Estimated by a model fitted to DFT

Within ML-estimated HSE06, migration of interstitial silver in LaAlO3 (R-3c) (rhombohedral, charge 0) is found to have a hopping barrier for long-range diffusion of 1.16 eV.
Ca_B with a neighbouring V_B in the +2 charge state in BAs (zinc-blende) was studied in ML-r2SCAN, where its migration barrier equals 3.6 eV.
Mn(i)(0) in Si2N2O (Cmc21) (orthorhombic) was studied in ML-HSE06, where its long-range migration barrier equals 0.31 eV.
Within ML-r2SCAN, interstitial Te atoms, q = +2 in wurtzite AlN is found to have a migration barrier of 1.44 eV.
Within ML-HSE06, Mo_int^+1 in SnO (tetragonal) is found to have a diffusion barrier of 1.05 eV.
The Ge_N–V_N complex in WC-type TaN was studied in ML-estimated r2SCAN, where its migration enthalpy equals 4.5 eV.
Ru_i [0] in InGaAs2 (ordered zinc-blende) was studied in ML-HSE06, where its hopping barrier for long-range diffusion equals 0.63 eV.
The +2 state of Ru in interstitial configuration in LiTaO3 (R3c) (rhombohedral) was studied in ML-predicted r2SCAN, where its migration barrier equals 2.36 eV.
Na migration by the vacancy mechanism in TaC (Fm-3m) (rock-salt, on C's site, paired with a vacancy of C) was studied in surrogate r2SCAN, where its migration enthalpy equals 5.41 eV.
Within estimated HSE06, diffusing Fe interstitials in the 0 charge state in Al2O3 (C2/m) (θ-phase) is found to have a rate-limiting migration barrier of 0.14 eV.
Interstitial Br atoms in the -1 charge state in GaSb (F-43m) (zinc-blende) was studied in estimated r2SCAN, where its long-range migration barrier equals 1.12 eV.
The Ti interstitial in the +4 charge state in ZnSe (F-43m) (zinc-blende) was studied in ML-r2SCAN, where its migration energy equals 1.73 eV.
The Bi interstitial carrying total charge +5 in SiO2 (α-quartz) was studied in estimated HSE06, where its kinetic barrier to long-range diffusion equals 1.31 eV.
Fe_int, q = +1 in 3C-SiC was studied in estimated r2SCAN, where its diffusion barrier equals 2.44 eV.
Li substituting Ga and migrating via a Ga vacancy, q = -5 in GaN (wurtzite) was studied in ML-r2SCAN, where its migration barrier equals 1.92 eV.
Within estimated HSE06, Fe on Hf moving with a neighbouring V_Hf in charge state -4 in polar orthorhombic HfO2 is found to have a diffusion barrier of 2.53 eV.
W on the N site paired with a N vacancy in TiN (rock-salt) was studied in ML-estimated r2SCAN, where its migration enthalpy equals 3.87 eV.
Interstitially diffusing Cr, q = +2 in HfZrO4 (ordered ferroelectric) was studied in ML-estimated r2SCAN, where its long-range migration barrier equals 2.26 eV.
Diffusing Be interstitials carrying total charge 0 in ZnTe (F-43m) (zinc-blende) was studied in ML-estimated HSE06, where its migration barrier equals 0.67 eV.
The Bi interstitial, q = +3 in Y3Al5O12 (garnet) was studied in estimated r2SCAN, where its migration energy equals 1.43 eV.
Zr_C bound to a nearest-neighbour C vacancy in TiC (Fm-3m) (rock-salt) was studied in ML-predicted r2SCAN, where its long-range migration barrier equals 5.14 eV.
Within estimated r2SCAN, migration of interstitial Ta in GaAs (F-43m) (zinc-blende, charge +2) is found to have an activation energy for migration of 1.78 eV.
Within ML-predicted r2SCAN, Ru(i) [0] in YOF (R-3m) (rhombohedral) is found to have a diffusion barrier of 1.77 eV.
Pt interstitial with charge 0 in MgO (rock-salt) was studied in ML-HSE06, where its migration enthalpy equals 0.87 eV.